Values estimated by a neural network for known or invented materials (not simulated directly).

Calculations on Sm replacing Ca in Ca<sub>4</sub>SiN<sub>4</sub> in No. 14 (in the growth environment that most promotes this defect) with ML-r2SCAN with HSE06 band edges (remark: further charges may be stable) yield a formation energy for E<sub>F</sub> in the middle of the band gap of -0.3 eV.

Calculations on Zr<sub>2</sub>Sc<sub>6</sub>Y in No. 187 with ML-r2SCAN yield an estimated energy gap of 0.0 eV.

Calculations on a NbCrO<sub>4</sub>(110) slab in No. 1 with ML-r2SCAN yield an ionization potential (IP) of 6.0 eV.

Calculations on the (01-1) surface of Ga19Ge16 in P1 with an ML model of the study of adsorption in HSE06 (starting from r2SCAN's structures) yield a HSE06 adsorption energy of CO of -0.5 eV.

With ML-RPBE, we obtain for a Zn<sub>6</sub>NbTi<sub>5</sub>(100) slab in No. 71 a RPBE ΔE<sub>ads</sub>(*H) of -0.9 eV.

Calculations on a cubic TiN(100)/tetragonal TeO<sub>2</sub>(101) stack with ML-r2SCAN+rVV10 (remark: this method failed a lab check) yield a work of separation per unit area of 1.3 J/m².

Calculations on strontium-germanium-selenium glass (24 at.% Sr, 25 at.% Ge and 51 at.% Se) with ML-r2SCAN (remark: a learned potential made the glass) yield a zero-frequency dielectric constant of 15.

Calculations on a Co<sub>4</sub>NbP<sub>2</sub>(100) slab in No. 136 with ML-r2SCAN yield a specific surface energy of 2.3 J/m².

Calculations on YZn<sub>2</sub>Hg<sub>3</sub>PAu<sub>2</sub> in No. 164 with ML-r2SCAN yield a bulk modulus B of 76 GPa.

Calculations on a-Ho<sub>2</sub>Mg<sub>2</sub>O<sub>5</sub>/GaN with ML-r2SCAN with hybrid band edges (remark: a learned potential made the glass; this method failed a lab check; 4f levels left out) yield a CBM of Ho<sub>2</sub>Mg<sub>2</sub>O<sub>5</sub> relative to GaN of 1.1 eV.

With ML-r2SCAN+rVV10, we obtain for H<sub>5</sub>O<sub>7</sub>DyP<sub>2</sub> in No. 186 a hole effective mass of 3.0 m0.

With ML-r2SCAN+rVV10, we obtain for a rock-salt LiI(110) slab an ionization potential (IP) of 6.4 eV.

With ML-r2SCAN with HSE06 band edges, we obtain for Si(001) covered by Cr<sub>3</sub>Ga, with Se segregated at the interface (remark: this method failed a lab check) a barrier height Φ<sub>Bn</sub> of 0.4 eV.

With ML-r2SCAN, we obtain for TiY<sub>4</sub>N<sub>5</sub> in No. 139 a formation enthalpy of -1.8 eV atom⁻¹.

Calculations on the orthorhombic PtO<sub>2</sub>(010)/cubic BaS(100) interface with ML-r2SCAN+rVV10 with HSE06 band edges yield a VBM of PtO<sub>2</sub> relative to BaS of -0.2 eV.

Calculations on a BiNi<sub>2</sub>Sc<sub>2</sub>Sb(201) slab in No. 6 with ML-r2SCAN yield an ionization potential (IP) of 3.9 eV.